Machine-learning estimates, not calculations

polar orthorhombic hafnia (Pca2_1), Li_i–Co_i complex by surrogate HSE06 hybrid DFT => binding energy (positive if they attract) (Co_i(-3) + Li_i(-1) → Co_i–Li_i(-4)) 0.37 eV
alpha-aluminum oxide (R-3c), Sb_Al–Ca_Al complex by estimated HSE06 hybrid DFT => binding energy (positive if they attract) (Ca_Al(0) + Sb_Al(+2) → Ca_Al–Sb_Al(+2)) 0.46 eV
4H-silicon carbide, K_i–P_Si complex by ML-estimated HSE06 hybrid DFT => binding energy (positive if they attract) (P_Si(+1) + K_i(+1) + 2 e⁻ → P_Si–K_i(0)) 0.26 eV
gallium(III) nitride, O_N–Lu_Ga complex by estimated HSE06 hybrid DFT => binding energy (positive if they attract) (Fermi level at mid-gap) 0.39 eV
silicon, Na_i–Cr_i complex by ML-estimated HSE06 hybrid DFT => binding energy (positive if they attract) (Fermi level at the conduction band's bottom) 0.3 eV